Machine-learning estimates, not calculations

ML-predicted HSE06 gives substitutional Sc on the Hf sublattice next to Si at a Hf site in monoclinic HfO2 (remark: shallow levels aren't counted) a +1/0 ionization level above the VBM of 0.5 eV.
surrogate HSE06 gives a complex of a Li_Al substitution and interstitial Fe in α-Al2O3 (remark: shallow levels aren't counted) a CBM-referenced depth of ε(+1/0) of 5.66 eV.